ML-r2SCAN+rVV10 predicts that amorphous 52.5SnO₂·25Ta₂O₅·22.5ZnO (remark: a learned potential made the glass) has a mass per unit volume of 7.11 g/cm^3. ML-r2SCAN+rVV10 predicts that amorphous Co₂₄Sb₆Te₁₅Se₅₅ (remark: a learned potential made the glass) has a mass per unit volume of 5.36 g/cm^3.